A fitted model's guesses:

[ML-r2SCAN] Tl4Hg3Sb2O14 (Pm): effective mass (holes) = 3.14 m0
[ML-r2SCAN] In3GaO6 (Ia-3, #206): effective mass (holes) = 4.0 m0
[ML-HSE06 with spin-orbit coupling where it matters, averaged at 300 K, over all directions] Mg2SeS (I-42d): HSE06 mean hole effective mass m_h* = 1.57 m0
[ML-r2SCAN] RbAuF4 (I4/mcm): effective mass (holes) = 7.9 m0
[ML-r2SCAN+rVV10] LaIr3S3I5Cl (C2/c, #15): effective mass (holes) = 1.51 m0
[ML-r2SCAN] Si5As3H (P-3m1): effective mass (holes) = 0.47 m0
[ML-r2SCAN+rVV10] Cs6Zn2Ge3Se14 (P-1, #2): effective mass (holes) = 5.4 m0
[ML-r2SCAN+rVV10] RbSbH2Cl8 (P-1, #2): effective mass (holes) = 5.7 m0
[ML-r2SCAN] MgZn2Si5N2O5 (P3c1, #158): effective mass (holes) = 0.87 m0
[ML-r2SCAN+rVV10] O11H20AuClN2 (C2/c, #15): effective mass (holes) = 17.9 m0
[ML-r2SCAN] YRh(BO3)2 (R32, #155): effective mass (holes) = 4.0 m0
[ML-r2SCAN] Cs2NaHgF6 (P21, #4): effective mass (holes) = 14.2 m0
[ML-r2SCAN+rVV10] H25C19N7O3 (C2): effective mass (holes) = 10.3 m0
[ML-r2SCAN] Tl2SrCr2O8 (P2/c, #13): effective mass (holes) = 2.34 m0
[ML-r2SCAN+rVV10] C14H14BrFO (P1): effective mass (holes) = 10.0 m0
[ML-r2SCAN+U] Mg2LiO2(NdO3) (Pbam, #55): effective mass (holes) = 2.64 m0